# Learned estimates of DFT results for known or invented materials

* ordered InTe0.5Se0.5 (space group No. 187), (10-12)-oriented surface: ML-r²SCAN+rVV10 E_surf 0.54 J m-2
* Ba3V2O8 (space group No. 64), (131)-oriented surface: ML-r²SCAN+U+rVV10 E_surf 0.81 J m-2
* CaAl5Si (space group No. 129), (001)-oriented surface: ML-r2SCAN E_surf 0.73 J m-2
* BaAuZn2Ni (space group No. 107), (112)-oriented surface: ML-r2SCAN E_surf 0.78 J m-2
* AuCuInO3 (space group No. 11), (001)-oriented surface: ML-r2SCAN E_surf 0.76 J m-2
* Hf6NiGa2 (space group No. 189), (21-30)-oriented surface: ML-r2SCAN E_surf 2.07 J m-2
* YZr4Cu6Au2 (space group No. 71), (110)-oriented surface: ML-r2SCAN E_surf 1.62 J m-2
* Mo7Mg (space group No. 123), (112)-oriented surface: ML-r2SCAN E_surf 2.62 J m-2
* Ac2HPO2 (space group No. 44), (110)-oriented surface: ML-r2SCAN E_surf 0.70 J m-2
* V2Rh (space group No. 139), (001)-oriented surface: ML-r2SCAN E_surf 2.73 J m-2
* Na2CdO2 (space group No. 15), (10-2)-oriented surface: ML-r2SCAN E_surf 0.60 J m-2
* ZrTiPd2 (space group P21/m), (10-1) surface: ML-r²SCAN+rVV10 E_surf 2.02 J m-2